rock salt CeAs was studied in ML-r2SCAN+rVV10, where its compressional wave velocity equals 4.49 km/s. La$_{2}$Pd$_{5}$Ag$_{5}$ (Pmmm) was studied in ML-DFT-r2SCAN, where its compressional wave velocity equals 4.13 km/s. Within ML-r2SCAN+rVV10, Mo$_{2}$Se (P4/nmm) is found to have a compressional wave velocity of 4.33 km/s. Fe$_{2}$NB$_{2}$ (Cmmm) was studied in ML-DFT-r2SCAN, where its compressional wave velocity equals 8.18 km/s. YBe$_{2}$B$_{13}$ (C2/m) was studied in ML-DFT-r2SCAN, where its compressional wave velocity equals 10.49 km/s. Within ML-DFT-r2SCAN, Ba$_{10}$Mg$_{8}$Zn$_{4}$SiSn$_{4}$ (Immm) is found to have a compressional wave velocity of 3.44 km/s. Within ML-DFT-r2SCAN, Cu$_{5}$Ni$_{6}$Ge (Immm) is found to have a compressional wave velocity of 5.55 km/s. Within ML-DFT-r2SCAN, AlIn3Ir8C4 (C2/m) is found to have a compressional wave velocity of 4.81 km/s. LaPt$_{2}$GaGe (P4/nmm) was studied in ML-DFT-r2SCAN, where its compressional wave velocity equals 3.84 km/s. MnIn$_{2}$Se$_{3}$S (P1) was studied in ML-DFT-r2SCAN, where its compressional wave velocity equals 3.37 km/s. Within ML-DFT-r2SCAN, SrLaRhAu (Amm2) is found to have a compressional wave velocity of 3.24 km/s. Ti2WRu (P4/mmm) was studied in ML-DFT-r2SCAN, where its compressional wave velocity equals 5.58 km/s. Ti$_{3}$CoAl$_{3}$Ge$_{2}$ (P$\bar{6}$2m) was studied in ML-DFT-r2SCAN, where its compressional wave velocity equals 6.69 km/s. Within ML-DFT-r2SCAN, Sr10Sn6F (I-42m) is found to have a compressional wave velocity of 3.63 km/s. Within ML-DFT-r2SCAN, ThSe (Pnma) is found to have a compressional wave velocity of 3.87 km/s. Y$_{2}$RuGeSi (C2/m) was studied in ML-DFT-r2SCAN, where its compressional wave velocity equals 5.58 km/s. La$_{2}$Ga$_{7}$Pt (P$\bar{4}$m2) was studied in ML-DFT-r2SCAN, where its compressional wave velocity equals 4.02 km/s. Within ML-r2SCAN+U, CaBiZnMnO$_{6}$ (Pc) is found to have a compressional wave velocity of 5.39 km/s. Mg$_{2}$Al (P$\bar{6}$2m) was studied in ML-DFT-r2SCAN, where its compressional wave velocity equals 6.27 km/s. Within ML-DFT-r2SCAN, Os$_{3}$Cu$_{2}$Hf (P$\bar{3}$m1) is found to have a compressional wave velocity of 4.68 km/s. Within ML-r2SCAN+rVV10, RaSr$_{2}$SnTe$_{4}$ (Imma) is found to have a compressional wave velocity of 3.39 km/s. Within ML-DFT-r2SCAN, Cs4KLiAl2F12 (R-3m) is found to have a compressional wave velocity of 3.70 km/s. Mg2Ni7MoP3 (Cm) was studied in ML-DFT-r2SCAN, where its compressional wave velocity equals 6.21 km/s. PdGaF5 (P21) was studied in ML-DFT-r2SCAN, where its compressional wave velocity equals 4.42 km/s. ScHf3Au4 (Pm) was studied in ML-DFT-r2SCAN, where its compressional wave velocity equals 3.67 km/s. Pr$_{7}$FeNi$_{13}$Sn$_{7}$ (P$\bar{6}$2m) was studied in ML-DFT-r2SCAN, where its compressional wave velocity equals 4.22 km/s. Within ML-DFT-r2SCAN, SNi2Zn9 (R-3m) is found to have a compressional wave velocity of 4.82 km/s. Rh$_{5}$B$_{2}$ (Cmmm) was studied in ML-DFT-r2SCAN, where its compressional wave velocity equals 5.96 km/s. Within ML-DFT-r2SCAN, La5Pd4Ru2Pt (P3) is found to have a compressional wave velocity of 3.57 km/s. C$_{6}$H$_{2}$N$_{3}$Cl$_{3}$ (P2$_{1}$) was studied in ML-r2SCAN+rVV10, where its compressional wave velocity equals 3.24 km/s. Mg2PtAl3 (P63/mmc) was studied in ML-DFT-r2SCAN, where its compressional wave velocity equals 5.85 km/s. Within ML-r2SCAN+rVV10, CuNbO$_{3}$(CO$_{2}$) (P$\bar{3}$) is found to have a compressional wave velocity of 4.87 km/s.